{"formula": "orthorhombic Al5Ir6Zn(001)", "sg": "Immm, No. 71", "xc": "an ML model of the study of adsorption in HSE06+D4 (starting from r2SCAN's structures)", "adsorption energy of Cl by HSE06+D4 [eV]": -1.3}
{"formula": "ZrCr4TaGe4", "sg": "P4/m", "case": "(100) surface", "xc": "an ML model of the study of adsorption in HSE06+D4 (starting from r2SCAN+rVV10's structures)", "adsorption energy of S by HSE06+D4 [eV]": -2.9}
{"formula": "monoclinic Ni2O5Pb2Sn(11-1)", "sg": "Cm, No. 8", "xc": "ML-RPBE", "adsorption energy of N by RPBE [eV]": 1.6}
{"formula": "trigonal N2ZnZr(11-20)", "sg": "P3m1, No. 156", "xc": "an ML model of the study of adsorption in HSE06 (starting from r2SCAN's structures)", "adsorption energy of H by HSE06 [eV]": -0.1}
{"formula": "ScGa(BO3)2", "sg": "R-3", "case": "(10-14) surface", "xc": "an ML model of the study of adsorption in HSE06+D4 (starting from r2SCAN's structures)", "adsorption energy of NH3 by HSE06+D4 [eV]": -1.5}
{"formula": "hexagonal In3Pt2Y3(11-21)", "sg": "P-62m, No. 189", "xc": "ML-RPBE", "adsorption energy of S by RPBE [eV]": -2.2}
{"formula": "Re2CN3", "sg": "P21", "case": "(10-2) surface", "xc": "ML-RPBE", "adsorption energy of H by RPBE [eV]": -0.8}
{"formula": "tetragonal Al5MnNb2(111)", "sg": "P4/nmm, No. 129", "xc": "ML-RPBE", "adsorption energy of H by RPBE [eV]": -0.5}
{"formula": "Mo2Be2C3", "sg": "P63/mmc", "case": "(10-10) surface", "xc": "ML-RPBE", "adsorption energy of H by RPBE [eV]": -0.7}
{"formula": "WB3", "sg": "P-6m2", "case": "(30-31) surface", "xc": "ML-RPBE", "adsorption energy of CO by RPBE [eV]": -1.8}
{"formula": "monoclinic AsCrNb10TaTe15(001)", "sg": "Pm, No. 6", "xc": "an ML model of the study of adsorption in HSE06 (starting from r2SCAN's structures)", "adsorption energy of H by HSE06 [eV]": -0.9}
{"formula": "hexagonal LiSc2(10-11)", "sg": "P6/mmm, No. 191", "xc": "an ML model of the study of adsorption in HSE06+D4 (starting from r2SCAN's structures)", "adsorption energy of O by HSE06+D4 [eV]": -3.8}